Estimated by a model fitted to DFT

Crystal & Case & Method & Remark & Result \\
\hline
hexagonal BN & F–N complex (F_N–N_B) & surrogate hybrid DFT (HSE06) & shallow levels aren't counted & trap level E_t − E_v (-2/-1) 5.21 eV \\
zircon-type HfO4Si & C–Mg complex (C_O–Mg_Si) & surrogate hybrid DFT (HSE06) & shallow levels aren't counted & trap level E_t − E_v (-4/-2) 4.86 eV \\
baddeleyite-type HfO2 & Ca–Ca complex (Ca_Hf–Ca_Hf) & estimated hybrid DFT (HSE06) & shallow levels aren't counted & trap level E_t − E_v (0/+1) 0.34 eV \\
3C-CSi & Ge–Mg complex (Ge_Si–Mg_Si) & surrogate hybrid DFT (HSE06) & shallow levels aren't counted & trap level E_t − E_v (-1/0) 0.62 eV \\